Surrogate-model predictions for real and hypothetical materials (not first-principles results)

When a PbO(001) slab in #129 is calculated with ML-r²SCAN+rVV10, the surface energy is 0.17 J/m².
We ran ML-r2SCAN on a Co$_4$Pd(100) slab in #87 and found that its surface energy is 2.23 J/m².
We ran ML-PBEsol on the (2 0 -1) surface of K2 Pd2 S4 U1 in No. 12 and found that its surface energy is 0.33 J/m².
When the (110) surface of Sr2HfNbO6 in P4/mmm is calculated with ML-r2SCAN, the surface energy is 1.27 J/m².
We ran ML-r2SCAN on a Zr$_4$Nb$_6$AlGa$_3$Mo$_2$(001) slab in #99 and found that its surface energy is 1.65 J/m².
We ran ML-r2SCAN on an In$_5$Pd$_2$(10$\bar{1}$1) slab in #194 and found that its surface energy is 0.71 J/m².
We ran ML-r²SCAN+rVV10 on the (01-12) surface of Al2HfSe5 in P3m1 and found that its surface energy is 0.54 J/m².
When a Sc$_2$Ta$_7$S$_{13}$F(10$\bar{1}$2) slab in #143 is calculated with ML-PBEsol, the surface energy is 1.00 J/m².
When a SrGa$_5$(11$\bar{2}$0) slab in #191 is calculated with ML-r2SCAN, the surface energy is 0.52 J/m².
When a Bi$_3$ZnTe$_4$(10$\bar{1}$0) slab in #173 is calculated with ML-r²SCAN+rVV10, the surface energy is 0.29 J/m².
We ran ML-r2SCAN on a W$_3$Mn$_3$Sn$_4$(122) slab in #38 and found that its surface energy is 1.11 J/m².
When the (10-11) surface of Lu2HfCO2 in P63/mmc is calculated with ML-r2SCAN, the surface energy is 1.63 J/m².
When the (211) surface of Ti2MoIr in Fm-3m is calculated with ML-r2SCAN, the surface energy is 2.89 J/m².
When the (01-12) surface of Cs2Sr5Tl3Te3Br9 in R3m is calculated with ML-r²SCAN+rVV10, the surface energy is 0.30 J/m².
We ran ML-r²SCAN+rVV10 on a Pb$_4$Ta$_{11}$MoTe$_{16}$(103) slab in #139 and found that its surface energy is 0.73 J/m².
When a Ca$_2$Ag$_4$Ga$_3$Sn(201) slab in #115 is calculated with ML-r2SCAN, the surface energy is 0.82 J/m².